Estimates for ideal, clean interfaces

| compound | theory | remark | ideal work of separation [J/m²] |
|---|---|---|---|
| La(111) bonded to HfO2(−111) (baddeleyite type) | ML-predicted r²SCAN+rVV10 | this method failed a lab check: a work of adhesion's change between two substrates | 1.6 |
| sillenite Bi12GeO20(110)/perovskite GdScO3(001) junction | ML-predicted r²SCAN+rVV10 | - | 1.13 |
| orthorhombic ZrGe2(010)/cubic LaAlO3(100) junction | ML-predicted r²SCAN+rVV10 | this method failed a lab check: work of separation | 2.18 |
| cubic ScAuSn(100)/rhombohedral CuAlO2(01-12) junction | ML-predicted r²SCAN+rVV10 | - | 1.05 |
| C15 NdMg2(110)/cubic TiNiSn(110) junction | ML-predicted r²SCAN+rVV10 | this method failed a lab check: work of separation | 2.69 |
| orthorhombic AuSn4(010)/bcc W(110) junction | ML-predicted r²SCAN+rVV10 | - | 2.79 |
| Li(110) bonded to monazite-type LaPO4(010) | ML-predicted r²SCAN+rVV10 | this method failed a lab check: a work of adhesion's change between two substrates | 0.81 |
| C40 NbGe2(10-10)/orthorhombic Sr2Nb2O7(010) junction | ML-predicted r²SCAN+rVV10 | this method failed a lab check: work of separation | 1.08 |
| cubic LaH2(111)/orthorhombic AgCuS(100) junction | ML-predicted r²SCAN+rVV10 | this method failed a lab check: work of separation | 1.59 |
| orthorhombic Cu3Sn(100)/cubic BP(111)B junction | ML-predicted r²SCAN+rVV10 | this method failed a lab check: work of separation | 1.78 |
| cubic V3Si(100)/trigonal HfSe2(0001) junction | ML-predicted r²SCAN+rVV10 | this method failed a lab check: work of separation | 1.43 |
| K(110) on GeO2(101) (rutile structure) | ML-predicted r²SCAN+rVV10 | this method failed a lab check: a work of adhesion's change between two substrates | 1.26 |